ML-DFT (r2SCAN) gives AuHf2Zn in P4/mmm, tetragonal a C66 of 58 GPa.